Estimates for ideal, clean interfaces

FeB-type ZrGe(010) grown on antiperovskite K<sub>3</sub>OI(100); ML-estimated r2SCAN+rVV10 (remark: this method failed a lab check: work of separation); work of separation: 1.85 J/m^2
α-Pt<sub>2</sub>Si(100) grown on B2 HoMg(100); ML-estimated r2SCAN+rVV10; work of separation: 3.75 J/m^2
CrB-type NiB(111) grown on cubic ZrRu(110); ML-estimated r2SCAN+rVV10; work of separation: 4.13 J/m^2
hexagonal LaCu<sub>2</sub>(10-11) grown on tetragonal ZrH<sub>2</sub>(112); ML-estimated r2SCAN+rVV10; work of separation: 1.82 J/m^2